These calculated values have been blurred a little, so none is exact.

The approximate DFT-HSE06 partition energy E_part (in Al₀.₂₅Ga₀.₇₅As − in GaAs) for substitutional P on the As site at the Al₀.₂₅Ga₀.₇₅As/GaAs(001) interface (areal density 1.56 × 10¹⁴ cm⁻²) is about -0.02 eV.
In approximate PBE0, the trap level E_t − E_v (0/−1) associated with B on Si's site in beta-Si3N4 (P63/m) is about 1.2 eV.
For the segregation free energy at grain boundaries (ΔF_seg) of Ti with B in solid solution (800 K), approximate DFT-r2SCAN yields -0.22 eV.
What does approximate DFT-HSE06 give for the migration barrier for 3D percolation of interstitial copper (Cuᵢ) diffusion in 3C-SiC (q=+1)? about 1.7 eV.
Q: What is the approximate PBE0 association energy for S_O (q = +2) + Zr_Hf (q = 0) -> (S_O–Zr_Hf) (q = +2) (energy released on pairing) for a zirconium dopant on a hafnium site neighboring a sulfur dopant on an oxygen site (Zr_Hf–S_O) in monoclinic HfO₂? A: 0.4 eV.
Question: For Al with Ni in solid solution (500 K), what is the most negative segregation energy in approximate DFT-r2SCAN? Answer: about -1.3 eV.
The approximate DFT-HSE06 trap depth E_c − E_t (0/−1) for Mg on B's site next to Si on B's site in h-BN (P63/mmc) (remark: the host may rearrange around Mg_B–Si_B(-1)) is about 1.65 eV.
In the approximate r2SCAN+rVV10 with HSE06 band edges description of CaI2 on MoO3 (remark: this method failed a lab check: barrier for holes), the barrier height for holes going from MoO₃ to CaI₂ is about -2.51 eV.
At the approximate DFT-r2SCAN level, the dopant segregation energy (interface minus Si bulk) for F as an interstitial at the interface of Ge on Si(110) (0.8×10¹⁴ per cm²) is 0.0 eV.
Evaluating the segregation energy E_seg from the In₀.₅Ga₀.₅As interior for substitutional Ge on the Ga or In site at the In₀.₅Ga₀.₅As/InP(001) heterointerface (areal density 0.72 × 10¹⁴ cm⁻²) with approximate DFT-r2SCAN gives about 0.07 eV.
What does approximate r2SCAN (Ansatz, on a learned potential's structure, mesh ang: 32) give for the ΔE_seg per defect of a Σ9(221) grain boundary in Cu with C in hole 1 and C in hole 3 and O for its roomy atom? about -1.1 eV.
Going by approximate DFT-HSE06, the association energy for neutral defects (energy released on pairing) for a titanium dopant on an aluminum site neighboring a carbon dopant on an aluminum site (Ti_Al–C_Al) in α-Al₂O₃ (#167) (remark: C_Al–Ti_Al(0) has rearranged away from the named sites) should be 1.6 eV.
For the association energy for V_Ge (q = 0) + Oᵢ (q = 0) -> (V_Ge–Oᵢ) (q = 0) (energy released on pairing) for a vacancy of Ge next to interstitial O in diamond-cubic Ge (Fd-3m), the approximate DFT-r2SCAN value is about 0.86 eV.
For Te migration by the vacancy mechanism in SiC (P63mc, 4H, on Si's site, paired with a vacancy of Si, charge +1, unpaired electrons: 1), approximate DFT-HSE06 gives the energy of the highest-lying transition state in which the impurity atom moves as 5.34 eV.
The segregation energy E_seg from the Si₀.₇₅Ge₀.₂₅ interior obtained with approximate DFT-r2SCAN for C_Ge or C_Si at the interface between Si and the Si₀.₇₅Ge₀.₂₅(001) substrate (areal density 0.41 × 10¹⁴ cm⁻²) (remark: the alloy is an ordered stand-in) is -0.10 eV.
According to approximate r2SCAN+rVV10, the unrelaxed work of adhesion for monolayer h-BN on a Ti(101̄0) electrode equals 1.95 J m⁻².
The approximate DFT-HSE06 data give the trap depth E_c − E_t (+2/0) for a hydrogen interstitial defect neighboring a silicon dopant on a gallium site (Hᵢ–Si_Ga) in 3C-GaP as 1.7 eV.
The approximate DFT-r2SCAN data give the dopant segregation energy (interface minus Si bulk) for O (interstitial) at the boundary between the GaP layer and the underlying Si(001) (areal density 1.69 × 10¹⁴ cm⁻²) as -0.2 eV.
